{"compound": "cubic Mo₂MnIn", "space_group": "Fm3̄m", "system": "(110) slab", "method": "ML-r²SCAN+rVV10", "surface formation energy [J/m^2]": 2.0}